Estimates, from a fitted model

Columns: ML-estimated polycrystalline Young's modulus [GPa]; ML-estimated heat of formation [eV/atom]; ML-estimated mean atomic volume [Å³]; ML-estimated bulk modulus [GPa]
CeAl<sub>2</sub>Si<sub>2</sub> | 108 -0.49 21.2 79
TaAlPt | 227 -0.75 16.90 197
MnNi<sub>0.9118</sub>Y<sub>0.0582</sub> | 174 -0.20 13.03 127
orthorhombic Co<sub>2</sub>Te<sub>3</sub> (Fdd2) | 97 -0.21 20.7 74
monoclinic Ag<sub>3</sub>GaCl<sub>6</sub> (P2<sub>1</sub>/c) | 16.3 -1.0 24.5 21.2
NPbIn | 49.7 0.09 20.6 57
BaFe<sub>2</sub>Ge<sub>2</sub> | 91 -0.35 20.3 65
Co<sub>4</sub>C<sub>3</sub> | 252 0.14 8.74 245
Dy0.8Hf0.2O | 194 -3.2 14.68 147
YbRu | 103 -0.29 19.17 116
Os<sub>3</sub>C<sub>2</sub> | 487 0.10 10.94 397
Ta<sub>0.98</sub>Cr<sub>0.02</sub>C<sub>0.94</sub> | 500 -0.72 11.02 345
Zn<sub>3</sub>Bi<sub>2</sub> | 40.1 -0.02 25.7 46.4
Cu<sub>0.6</sub>Sr<sub>0.4</sub>SnO<sub>3</sub> | 199 -1.9 11.80 167
AlCuH<sub>12</sub>N<sub>4</sub> | 31.6 -0.32 9.07 18.6
MnFeNi | 159 -0.10 12.51 125